| compound | symmetry | method | wavelength of the reflectance dip [nm] |
|---|---|---|---|
| monoclinic La3BeZn15Rh3N3 | No. 8 | ML-r²SCAN | 497 |
| tetragonal V2Ag | No. 140 | ML-r²SCAN | 482 |
| orthorhombic Sr3Mg15ZnIn8Rh3 | No. 38 | ML-r²SCAN | 508 |
| rhombohedral Pb4PdS4 | No. 160 | ML-r2SCAN+rVV10 | 543 |
| tetragonal CaNiAl3V | No. 107 | ML-r²SCAN | 476 |
| rhombohedral Y8PtMg4Dy3 | No. 166 | ML-r2SCAN+rVV10 | 543 |
| orthorhombic Cr4Ni6Pd2S15 | No. 58 | ML-r²SCAN | 516 |
| orthorhombic Y14ScIn8Cu9Ru7 | No. 44 | ML-r²SCAN | 494 |
| MgZrIrPt | I-4m2 | ML-r²SCAN | 433 |
| Al2V3Ga12Cu3Rh3 | Cmcm | ML-r²SCAN | 506 |
| monoclinic Zr3Au4Ge4 | No. 6 | ML-r²SCAN | 546 |
| Sn5SbBi4 | I4/m | ML-r2SCAN+rVV10 | 578 |